formula; method; remark; result
β-Ga2O3/β-AlInxGa1−xO3 (x = 0.25) on β-Al0.5Ga1.5O3(−201); an ML model of a dielectric-dependent hybrid with spin–orbit coupling; this method failed a lab check; conduction band lineup (β-AlIn0.25Ga0.75O3 measured from β-Ga2O3) 0.62 eV
CaxPb1−xZrO3 (x = 0.5)/PbZrxTi1−xO3 (x = 0.25) on LaScO3(001); an ML model of a dielectric-dependent hybrid with spin–orbit coupling; this method failed a lab check; conduction band lineup (PbZr0.25Ti0.75O3 measured from Ca0.5Pb0.5ZrO3) -1.98 eV
CaSnxGe1−xO3 (x = 0.5)/SrHfO3 on SrTiO3(001); an ML model of a dielectric-dependent hybrid with spin–orbit coupling; this method failed a lab check; conduction band lineup (SrHfO3 measured from CaSn0.5Ge0.5O3) 1.94 eV
KNbO3/PbTixGe1−xO3 (x = 0.5) on KTaO3(001); an ML model of a dielectric-dependent hybrid with spin–orbit coupling; this method failed a lab check; conduction band lineup (PbTi0.5Ge0.5O3 measured from KNbO3) 1.11 eV
NaTaO3/CaSnO3 on BiSc0.75Lu0.25O3(001); an ML model of a dielectric-dependent hybrid with spin–orbit coupling; this method failed a lab check; conduction band lineup (CaSnO3 measured from NaTaO3) -0.05 eV
β-(AlxGa1−x)2O3 (x = 0.625)/β-Al1.25In0.25Ga0.5O3 on β-Ga2O3(001); an ML model of a dielectric-dependent hybrid with spin–orbit coupling; this method failed a lab check; conduction band lineup (β-Al1.25In0.25Ga0.5O3 measured from β-Al1.25Ga0.75O3) -0.43 eV
β-(AlxGa1−x)2O3 (x = 0.125)/β-Ga2O3 on β-AlIn0.25Ga0.75O3(−201); an ML model of a dielectric-dependent hybrid with spin–orbit coupling; this method failed a lab check; conduction band lineup (β-Ga2O3 measured from β-Al0.25Ga1.75O3) -0.16 eV
β-(AlxGa1−x)2O3 (x = 0.375)/β-(AlxGa1−x)2O3 (x = 0.625) on β-In0.5Ga1.5O3(−201); an ML model of a dielectric-dependent hybrid with spin–orbit coupling; this method failed a lab check; conduction band lineup (β-Al1.25Ga0.75O3 measured from β-Al0.75Ga1.25O3) 0.43 eV
β-(InxGa1−x)2O3 (x = 0.25)/β-AlInxGa1−xO3 (x = 0.25) on β-Al0.5In0.5GaO3(010); an ML model of a dielectric-dependent hybrid with spin–orbit coupling; this method failed a lab check; conduction band lineup (β-AlIn0.25Ga0.75O3 measured from β-In0.5Ga1.5O3) 0.98 eV
β-Al0.25In0.5Ga1.25O3/β-Ga2O3 on β-Al0.75Ga1.25O3(001); an ML model of a dielectric-dependent hybrid with spin–orbit coupling; this method failed a lab check; conduction band lineup (β-Ga2O3 measured from β-Al0.25In0.5Ga1.25O3) 0.28 eV
BiInO3/YLuO3 on LaLuO3(001); an ML model of a dielectric-dependent hybrid with spin–orbit coupling; this method failed a lab check; conduction band lineup (YLuO3 measured from BiInO3) 2.56 eV
β-Al0.25In0.25Ga1.5O3/β-Al1.5In0.25Ga0.25O3 on β-AlGaO3(001); an ML model of a dielectric-dependent hybrid with spin–orbit coupling; this method failed a lab check; conduction band lineup (β-Al1.5In0.25Ga0.25O3 measured from β-Al0.25In0.25Ga1.5O3) 0.92 eV
PbZrO3/NaSbO3 on SrTiO3(001); an ML model of a dielectric-dependent hybrid with spin–orbit coupling; this method failed a lab check; conduction band lineup (NaSbO3 measured from PbZrO3) -1.65 eV
β-Ga2O3/β-Al0.25Ga1.75O3 on β-Al0.75In0.25GaO3(001); an ML model of a dielectric-dependent hybrid with spin–orbit coupling; this method failed a lab check; conduction band lineup (β-Al0.25Ga1.75O3 measured from β-Ga2O3) 0.19 eV
β-Al0.75In0.5Ga0.75O3/β-(InxGa1−x)2O3 (x = 0.125) on β-Al0.5In0.25Ga1.25O3(010); an ML model of a dielectric-dependent hybrid with spin–orbit coupling; this method failed a lab check; conduction band lineup (β-In0.25Ga1.75O3 measured from β-Al0.75In0.5Ga0.75O3) -0.20 eV
LaGaO3/Sr0.5Pb0.5Sn0.5Ti0.5O3 on SrTiO3(001); an ML model of a dielectric-dependent hybrid with spin–orbit coupling; this method failed a lab check; conduction band lineup (Sr0.5Pb0.5Sn0.5Ti0.5O3 measured from LaGaO3) -1.12 eV
CaxPb1−xSnO3 (x = 0.5)/LaxBi1−xInO3 (x = 0.5) on LaScO3(001); an ML model of a dielectric-dependent hybrid with spin–orbit coupling; this method failed a lab check; conduction band lineup (La0.5Bi0.5InO3 measured from Ca0.5Pb0.5SnO3) 0.87 eV
KTaxNb1−xO3 (x = 0.25)/Ca0.5Pb0.5Zr0.5Sn0.5O3 on BiInO3(001); an ML model of a dielectric-dependent hybrid with spin–orbit coupling; this method failed a lab check; conduction band lineup (Ca0.5Pb0.5Zr0.5Sn0.5O3 measured from KTa0.25Nb0.75O3) 2.09 eV
KxNa1−xNbO3 (x = 0.5)/BaTiO3 on SrHfO3(001); an ML model of a dielectric-dependent hybrid with spin–orbit coupling; this method failed a lab check; conduction band lineup (BaTiO3 measured from K0.5Na0.5NbO3) 0.31 eV
LaInO3/BaZrO3 on BaHf0.75Sn0.25O3(001); an ML model of a dielectric-dependent hybrid with spin–orbit coupling; this method failed a lab check; conduction band lineup (BaZrO3 measured from LaInO3) 0.14 eV
β-Al0.5In0.5GaO3/β-Al1.25Ga0.75O3 on β-Al1.25In0.25Ga0.5O3(−201); an ML model of a dielectric-dependent hybrid with spin–orbit coupling; this method failed a lab check; conduction band lineup (β-Al1.25Ga0.75O3 measured from β-Al0.5In0.5GaO3) 1.01 eV
La0.5Bi0.5Ga0.75Sc0.25O3/KTaO3 on CaHfO3(001); an ML model of a dielectric-dependent hybrid with spin–orbit coupling; this method failed a lab check; conduction band lineup (KTaO3 measured from La0.5Bi0.5Ga0.75Sc0.25O3) -1.04 eV
β-Al0.25In0.5Ga1.25O3/β-(AlxGa1−x)2O3 (x = 0.625) on β-Al0.75Ga1.25O3(010); an ML model of a dielectric-dependent hybrid with spin–orbit coupling; this method failed a lab check; conduction band lineup (β-Al1.25Ga0.75O3 measured from β-Al0.25In0.5Ga1.25O3) 1.74 eV
BaTiO3/LaGaxSc1−xO3 (x = 0.25) on Sr0.5Pb0.5HfO3(001); an ML model of a dielectric-dependent hybrid with spin–orbit coupling; this method failed a lab check; conduction band lineup (LaGa0.25Sc0.75O3 measured from BaTiO3) 2.86 eV